Learned estimates of DFT results for possibly hypothetical materials

With ML-r²SCAN with HSE06's shift, we obtain for amorphous Mg51Si49 oxynitride with 39% N (remark: a learned potential made the glass; this method failed a lab check) an estimated optical band gap Eg from the Tauc plot of 4.7 eV. With ML-r²SCAN with HSE06's shift, we obtain for a-(Nb2O5)0.579(Ta2O5)0.175(WO3)0.246 (remark: a learned potential made the glass; this method failed a lab check) an estimated optical band gap Eg from the Tauc plot of 4.1 eV. Calculations on amorphous La46Sb44Li10 oxynitride with 34% N with ML-r²SCAN with HSE06's shift (remark: a learned potential made the glass; this method failed a lab check) yield an estimated optical band gap Eg from the Tauc plot of 3.0 eV. With ML-r²SCAN with HSE06's shift, we obtain for a-Ge30Te15Se29S26 (remark: a learned potential made the glass; this method failed a lab check) an estimated optical band gap Eg from the Tauc plot of 1.3 eV. Calculations on a-Si–Ti–O (30 at.% Si, 3.3 at.% Ti and 66.7 at.% O) with ML-r²SCAN with HSE06's shift (remark: a learned potential made the glass; this method failed a lab check) yield an estimated optical band gap Eg from the Tauc plot of 5.2 eV. With ML-r²SCAN with HSE06's shift, we obtain for amorphous Ge78Zr9Y7Zn6 oxide (remark: a learned potential made the glass; this method failed a lab check) an estimated optical band gap Eg from the Tauc plot of 4.7 eV. With ML-r²SCAN with HSE06's shift, we obtain for a-Sn17Te19S64 (remark: a learned potential made the glass; this method failed a lab check) an estimated optical band gap Eg from the Tauc plot of 1.1 eV. With ML-r²SCAN with HSE06's shift, we obtain for a-Si37As4Se59 (remark: a learned potential made the glass; this method failed a lab check) an estimated optical band gap Eg from the Tauc plot of 2.4 eV. Calculations on a-La0.5Si0.5O0.184N1.044 with ML-r²SCAN with HSE06's shift (remark: a learned potential made the glass; this method failed a lab check) yield an estimated optical band gap Eg from the Tauc plot of 3.3 eV. Calculations on a-Ge14Si23As9Se54 with ML-r²SCAN with HSE06's shift (remark: a learned potential made the glass; this method failed a lab check) yield an estimated optical band gap Eg from the Tauc plot of 1.7 eV. Calculations on amorphous Ba62Hf22Ti16 oxide with ML-r²SCAN with HSE06's shift (remark: a learned potential made the glass; this method failed a lab check) yield an estimated optical band gap Eg from the Tauc plot of 4.7 eV. With ML-r²SCAN with HSE06's shift, we obtain for amorphous Ti88Ge12 oxide (remark: a learned potential made the glass; this method failed a lab check) an estimated optical band gap Eg from the Tauc plot of 4.1 eV. With ML-r²SCAN with HSE06's shift, we obtain for amorphous Si92Ge8 oxynitride with 20% N (remark: a learned potential made the glass; this method failed a lab check) an estimated optical band gap Eg from the Tauc plot of 5.2 eV. Calculations on a-(SiO2)0.857(Al2O3)0.058(MgO)0.085 with ML-r²SCAN with HSE06's shift (remark: a learned potential made the glass; this method failed a lab check) yield an estimated optical band gap Eg from the Tauc plot of 7.0 eV. Calculations on a-(Al2O3)0.6(TeO2)0.288(TiO2)0.112 with ML-r²SCAN with HSE06's shift (remark: a learned potential made the glass; this method failed a lab check) yield an estimated optical band gap Eg from the Tauc plot of 4.2 eV. With ML-r²SCAN with HSE06's shift, we obtain for amorphous Hf68Si18Bi14 oxide (remark: a learned potential made the glass; this method failed a lab check) an estimated optical band gap Eg from the Tauc plot of 4.6 eV. With ML-r²SCAN with HSE06's shift, we obtain for amorphous Ni oxynitride with 11% N (remark: a learned potential made the glass; this method failed a lab check) an estimated optical band gap Eg from the Tauc plot of 3.5 eV. With ML-r²SCAN with HSE06's shift, we obtain for amorphous Si94Sr6 oxynitride with 6% N (remark: a learned potential made the glass; this method failed a lab check) an estimated optical band gap Eg from the Tauc plot of 6.6 eV. Calculations on amorphous Si50Mo38Ta12 oxide with ML-r²SCAN with HSE06's shift (remark: a learned potential made the glass; this method failed a lab check) yield an estimated optical band gap Eg from the Tauc plot of 4.3 eV. Calculations on a-Y36Sb22S42 with ML-r²SCAN with HSE06's shift (remark: a learned potential made the glass; this method failed a lab check) yield an estimated optical band gap Eg from the Tauc plot of 1.8 eV. Calculations on amorphous In55Sn37W8 oxide with ML-r²SCAN with HSE06's shift (remark: a learned potential made the glass; this method failed a lab check) yield an estimated optical band gap Eg from the Tauc plot of 2.7 eV. Calculations on amorphous Al24Si21Se55 with ML-r²SCAN with HSE06's shift (remark: a learned potential made the glass; this method failed a lab check) yield an estimated optical band gap Eg from the Tauc plot of 2.4 eV. With ML-r²SCAN with HSE06's shift, we obtain for a-(Ta2O5)0.77(ZnO)0.23 (remark: a learned potential made the glass; this method failed a lab check) an estimated optical band gap Eg from the Tauc plot of 4.7 eV. Calculations on amorphous Ta63Ti18Si11Zr8 oxide with ML-r²SCAN with HSE06's shift (remark: a learned potential made the glass; this method failed a lab check) yield an estimated optical band gap Eg from the Tauc plot of 4.5 eV. Calculations on a-(Y2O3)0.84(P2O5)0.16 with ML-r²SCAN with HSE06's shift (remark: a learned potential made the glass; this method failed a lab check) yield an estimated optical band gap Eg from the Tauc plot of 5.5 eV. With ML-r²SCAN with HSE06's shift, we obtain for a-Si0.67Zr0.33O1.53N0.313 (remark: a learned potential made the glass; this method failed a lab check) an estimated optical band gap Eg from the Tauc plot of 4.5 eV. With ML-r²SCAN with HSE06's shift, we obtain for a-(B2O3)0.471(Al2O3)0.21(MgO)0.319 (remark: a learned potential made the glass; this method failed a lab check) an estimated optical band gap Eg from the Tauc plot of 6.8 eV. Calculations on a-(SiO2)0.78(P2O5)0.159(B2O3)0.061 with ML-r²SCAN with HSE06's shift (remark: a learned potential made the glass; this method failed a lab check) yield an estimated optical band gap Eg from the Tauc plot of 7.8 eV. Calculations on a-Al0.53Si0.27B0.2O1.379N0.17 with ML-r²SCAN with HSE06's shift (remark: a learned potential made the glass; this method failed a lab check) yield an estimated optical band gap Eg from the Tauc plot of 5.9 eV. Calculations on a-(SnO2)0.576(ZnO)0.294(Al2O3)0.09(Ga2O3)0.04 with ML-r²SCAN with HSE06's shift (remark: a learned potential made the glass; this method failed a lab check) yield an estimated optical band gap Eg from the Tauc plot of 2.5 eV. Calculations on a-(P2O5)0.389(TiO2)0.611 with ML-r²SCAN with HSE06's shift (remark: a learned potential made the glass; this method failed a lab check) yield an estimated optical band gap Eg from the Tauc plot of 4.2 eV. Calculations on a-(HfO2)0.614(Ga2O3)0.136(WO3)0.25 with ML-r²SCAN with HSE06's shift (remark: a learned potential made the glass; this method failed a lab check) yield an estimated optical band gap Eg from the Tauc plot of 4.2 eV.